Rough figures, taken from calculations and perturbed at random

Within approximate r2SCAN, interstitially diffusing La carrying total charge +3 in polar orthorhombic HfO2 (remark: In r2SCAN a form with the displaced host atom further from the guest, or the host further rearranged, lies up to 0.3 eV below the lowest compact form; The r2SCAN search in 96 sites also met a path whose top is at only about 2.9 eV) is found to have an activation energy for migration (along [0 0 1]) of 3.64 eV.